Estimates, from a fitted model

Columns: ML-estimated band gap [eV]; ML-estimated Debye characteristic temperature [K]; ML-estimated ΔH_f [eV/at.]; ML-estimated total thermal conductivity [W/(m K)]
Cu1.648Ag0.412Mg1.02Ge0.57Si0.41S4, 2.63 323 -0.77 0.98
potassium europium oxide K3EuO4, 2.24 275 -2.02 2.18
strontium zirconium tantalum nitride Sr2Zr0.08Ta0.92N3, 2.62 322 -1.31 2.44
europium cadmium tin selenide EuCdSnSe4, 1.93 177 -1.06 0.91
GaP0.8Sb0.2, 1.79 389 -0.43 15.3
lithium gold lanthanum arsenide Li2.97Au0.03LaAs2, 0.86 362 -1.10 2.62
Ga2Sb4Te3O18, 3.91 342 -1.53 2.42
Mg0.39Mn0.61GeN2, 2.72 566 -0.56 9.8